Estimates, from a fitted model

compound | ML-estimated bulk modulus [GPa]
Ti₂AlC₀.₅₁N₀.₄₉ | 150
HfGaPt (P6̄2c) | 180
Nb₂BO | 270
SiMg | 61
Ba2Bi2O2Te3 | 35
GdPb1.58Al0.42 | 56
BaIr₀.₉₆Sn₀.₀₄O₃ | 130
Ga₀.₀₅₀₁Al₀.₉₅₁₉Fe₀.₀₀₃HO₂ | 140